# Output of a DFT surrogate for known or invented materials (not simulated directly)

With ML-r2SCAN meta-GGA, we obtain for Sr6Sb2S (P2_1/c) an E_form of -1.20 eV/atom.

Calculations on PtHg4(211) (Im-3m) with ML-r2SCAN meta-GGA yield a γ_surf of 0.64 J/m².

Calculations on tetragonal FeF2(001) on an α-Li2O(111) substrate with ML-r2SCAN+rVV10 with HSE06 band edges yield a VBM of FeF2 relative to Li2O of 0.94 eV.

Calculations on a Si_Ga center in GaVO4 (gallium vanadate) (Cmcm) with ML-DD-RSH-CAM (remark: further charges may be stable) yield a transition level ε(0/1+) measured from the VBM of 4.34 eV.

Calculations on Sc6As3S2 (C2/m) with ML-r2SCAN meta-GGA yield an E_form of -1.64 eV/atom.

Calculations on Eu migration by the interstitial mechanism in Eu4OI6 (P63mc) (charge: 2, path: the easiest) with ML-r2SCAN+rVV10 on a learned potential's paths yield a migration energy ΔE_m of 1.92 eV.

With ML-r2SCAN meta-GGA, we obtain for amorphous As19S81 (at.%) (remark: a learned potential made the glass) a static dielectric constant ε_0 of 6.09.

With ML-r2SCAN with HSE06's shift, we obtain for amorphous Ge43As14Te43 (at.%) (remark: a learned potential made the glass; this method failed a lab check) a predicted Tauc optical gap of 0.40 eV.

With ML-r2SCAN+rVV10, we obtain for Sr4MgO5 (I4/m) a G-modulus of 60 GPa.

Calculations on amorphous Ta2O5–Ga2O3 (54 mol% Ta2O5, 46 mol% Ga2O3) with ML-r2SCAN with HSE06's shift (remark: a learned potential made the glass; this method failed a lab check) yield a predicted Tauc optical gap of 4.86 eV.

With ML-r2SCAN+rVV10 with HSE06 band edges, we obtain for Pm-3m KMnF3(100) on P63mc InN(11-20) a VBM of KMnF3 relative to InN of -0.79 eV.

With ML-r2SCAN on a learned potential's paths, we obtain for K diffusion via vacancies in KCuAsO4 (I-4) (ion charge: 2, path: the easiest) a migration energy ΔE_m of 0.76 eV.

Calculations on Li4Sc2Cu3As3 (I4mm) with ML-r2SCAN meta-GGA yield an ω_p of 2.49 eV.

With ML-r2SCAN and r2SCAN+rVV10, we obtain for Ca3GeTe4 (P4/mmm) an ε_∞ of 11.4.

With ML-r2SCAN meta-GGA, we obtain for the (010) surface of HgZn2Se3 (Cc) a DFT-r2SCAN adsorption energy of atomic hydrogen of 1.12 eV.

With ML-r2SCAN meta-GGA, we obtain for Y8RhCu2 (C2/m) an E_form of -0.23 eV/atom.

Calculations on hexagonal CaIn2P2(0001) contacted by tetragonal Ta2Si(101) with ML-r2SCAN+rVV10 with HSE06 band edges (remark: this method failed a lab check) yield an n-SBH of 1.04 eV.

With ML-r2SCAN meta-GGA, we obtain for the (100) surface of Zr2HfN4 (Pnma) an ionization potential of 5.36 eV.

Calculations on KNi(N2HS2)(CN)2 (P2_1/c) with ML-r2SCAN+rVV10 yield a m_h* of 3.13 m₀.

Calculations on Zr3Se2S (P2_13) with ML-r2SCAN+D4 yield a G-modulus of 64 GPa.

With ML-r2SCAN meta-GGA, we obtain for TaNbV2S5O5 (P-1) a predicted bandgap energy of 0.35 eV.

Calculations on Ca7Sn12TiO32 (Cm) with ML-r2SCAN+U yield a G-modulus of 46.5 GPa.

With ML-r2SCAN meta-GGA, we obtain for Y2AlAu (P4/mmm) a G-modulus of 34.0 GPa.

Calculations on Zn-doped hcp-Co at 650 K with ML-r2SCAN meta-GGA yield a grain boundary segregation free energy of -0.13 eV.

Calculations on amorphous Na2O–HfO2–GeO2–ZrO2 (61.3 mol% Na2O, 19.4 mol% HfO2, 11.3 mol% GeO2, 8.1 mol% ZrO2) with ML-r2SCAN+rVV10 (remark: a learned potential made the glass) yield a Young's modulus (Y) of 51.3 GPa.

Calculations on the (10-17) surface of Nb2SbF (R-3m) with ML-r2SCAN+rVV10 yield a γ_surf of 0.67 J/m².

Calculations on a (20-1)-oriented surface of In2S3 (indium sulfide) (C2/m) (from the bulk band edges) with ML-HSE06 hybrid DFT yield an ionization potential of 7.08 eV.

Calculations on the Ti-ended orthorhombic perovskite-structured CaTiO3(010)/Ru(0001) interface with ML-r2SCAN+rVV10 with HSE06 band edges yield an n-SBH of 0.59 eV.

With ML-r2SCAN+rVV10, we obtain for a (10-13)-oriented surface of SrS2 (strontium disulfide) (P6_3/mmc) a γ_surf of 0.50 J/m².

With ML-r2SCAN with hybrid band edges, we obtain for the Al0.7Lu0.3S0.91N0.39/GaN interface (remark: a learned potential made the glass; this method failed a lab check) an electron barrier height of 1.47 eV.

With ML-r2SCAN+rVV10, we obtain for Pnma PtSi(100) on Pm-3m SrTiO3(110) (remark: this method failed a lab check) a work of separation of 1.58 J/m².

Calculations on Fe3Ni2W2O12 (C2/m) with ML-PBEsol+U yield an ε_∞ of 5.97.